Estimated by a model fitted to DFT

formula & functional & remark & work of interfacial separation [J/m^2] \\
\hline
Pbcn V2C(111) on Pm-3m AuZn(100) & estimated r2SCAN+rVV10 & - & 3.34 \\
Fm-3m Co2FeGa(111) on Im-3m Cr(110) & estimated r2SCAN+rVV10 & - & 4.78 \\
NdPdBi(110) (F4̄3m)/strontium disulfide (112) (I4/mcm) & estimated r2SCAN+rVV10 & - & 1.3 \\
LaGa₂(0001) (P6/mmm)/nickel antimonide (101̄1) (P6₃/mmc) & estimated r2SCAN+rVV10 & - & 2.66 \\
lanthanum copper oxyselenide (100) (P4/nmm)/AlGaAs₂(100) (P4̄m2) [zincblende (110)] & estimated r2SCAN+rVV10 & - & 0.68 \\
gold(111) (Fm3̄m)/bismuth diselenide (100) (C2/m) & estimated r2SCAN+rVV10 & this method failed a lab check: work of separation & 0.79 \\
TaIr₃(110) (Pm3̄m)/yttrium disilicide (001) (I4₁/amd) & estimated r2SCAN+rVV10 & - & 5.4 \\
LiTl(111) (Pm3̄m)/RbO(013) (Immm) & estimated r2SCAN+rVV10 & this method failed a lab check: work of separation & 0.36 \\
P63/mcm Zr5Si3(0001) on F-43m CdS(111)A & estimated r2SCAN+rVV10 & this method failed a lab check: work of separation & 2.51 \\
calcium zirconate (100) (Pnma)/yttrium disilicate (110) (C2/m) & estimated r2SCAN+rVV10 & - & 1.43 \\
Pt₆Si₅(001) (P2₁/m)/yttrium disilicide (112̄0) (P6/mmm) & estimated r2SCAN+rVV10 & - & 2.56 \\
ruthenium diboride (001) (Pmmn)/cobalt digermanide (110) (Cmce) & estimated r2SCAN+rVV10 & - & 3.84 \\
actinium dihydride (111) (Fm3̄m)/FeNi₃(111) (Pm3̄m) & estimated r2SCAN+rVV10 & - & 2.41 \\
MgSe₂(100) (Pa3̄)/magnesium tetraboride (101) (Pnma) & estimated r2SCAN+rVV10 & - & 1.88 \\
yttrium disilicide (001) (I4₁/amd)/tin telluride (111) (Fm3̄m) & estimated r2SCAN+rVV10 & this method failed a lab check: work of separation & 0.7 \\
Fm-3m LaMg3(100) on Fm-3m Na2Te(110) & estimated r2SCAN+rVV10 & this method failed a lab check: work of separation & 0.71 \\
tungsten disilicide (110) (I4/mmm)/TbMg(110) (Pm3̄m) & estimated r2SCAN+rVV10 & - & 2.95 \\
Ba₃SnO(100) (Pm3̄m)/Ir₂Si(100) (Pnma) & estimated r2SCAN+rVV10 & - & 2.63 \\
silver(100) (Fm3̄m)/HfSiS(001) (P4/nmm) & estimated r2SCAN+rVV10 & - & 0.84 \\
iron(100) (Im3̄m)/barium selenide (100) (Fm3̄m) & estimated r2SCAN+rVV10 & this method failed a lab check: work of separation & 0.8 \\
platinum diselenide (0001) (P3̄m1)/nickel antimonide (0001) (P6₃/mmc) & estimated r2SCAN+rVV10 & - & 2.08 \\
HoRh(110) (Pm3̄m)/SnSb₂Te₄(0001) (R3̄m) & estimated r2SCAN+rVV10 & this method failed a lab check: work of separation & 1.63 \\
praseodymium hexaboride (111) (Pm3̄m)/SrHg(111) (Pm3̄m) & estimated r2SCAN+rVV10 & - & 1.57 \\
CuAl(112̄) (C2/m)/Nb₄AlC₃(0001) (P6₃/mmc) & estimated r2SCAN+rVV10 & - & 3.81 \\